These calculated values have been blurred a little, so none is exact

Task: estimate the approximate r2SCAN result for vacancy-assisted diffusion of substitutional Sn on Ta sites in bcc tantalum metal.
Answer: migration barrier (in all three dimensions) 1.41 eV

Task: estimate the approximate r2SCAN result for Ag diffusing interstitially in zinc-blende indium(III) phosphide (+1 charge state).
Answer: migration barrier (in all three dimensions) 0.22 eV

Task: estimate the approximate HSE06 result for Cl diffusing interstitially in hexagonal lanthana (-1 charge state) (remark: In r2SCAN a form with the displaced host atom further from the guest, or the host further rearranged, lies up to 0.4 eV below the lowest compact form).
Answer: migration barrier (within the (0 0 1) plane) 0.88 eV

Task: estimate the approximate r2SCAN result for F migration by the interstitial mechanism in W (Im-3m) (bcc).
Answer: migration barrier (in all three dimensions) 0.89 eV

Task: estimate the approximate HSE06 result for N diffusing interstitially in zinc-blende gallium antimonide (neutral, unpaired electrons: 1) (remark: The search reached its limit of time before it had tried every likely hop, so a lower path is likelier than usual; The final single points moved r2SCAN's barrier by +0.23 eV, so it depends on the k-points, or on which electronic state a run finds).
Answer: migration barrier (in all three dimensions) 0.82 eV

Q: What does approximate r2SCAN give for N diffusing interstitially in α-quartz germania (+3 charge state)?
A: The migration barrier (along [0 0 1]) is 0.6 eV.

Task: estimate the approximate HSE06 result for F migration by the interstitial mechanism in TiO2 (P42/mnm) (rutile, charge +1) (remark: At the highest saddle the closed shell isn't the lowest electronic state).
Answer: migration barrier (along [1 -1 0]) 2.39 eV

Q: What does approximate HSE06 give for Au migration by the interstitial mechanism in CdTe (F-43m) (zinc-blende, charge +1)?
A: The migration barrier (in all three dimensions) is 0.27 eV.